Surrogate-model predictions

P6/mmm TaB₂(0001) covered by Cmcm ZrSi₂(010) by estimated r2SCAN+rVV10 -> work of separation 5.18 J/m2
P4/nmm CaHCl(001) covered by Pm-3m ThRh₃(100) by estimated r2SCAN+rVV10 (remark: this method failed a lab check: work of separation) -> work of separation 0.58 J/m2
Pm-3m ThTe(100) covered by P2₁3 PtAl(100) by estimated r2SCAN+rVV10 -> work of separation 3.59 J/m2
P6/mmm TiB2(10-11) on I-42d ZnGeAs2(100) by estimated r2SCAN+rVV10 (remark: this method failed a lab check: work of separation) -> work of separation 1.89 J/m2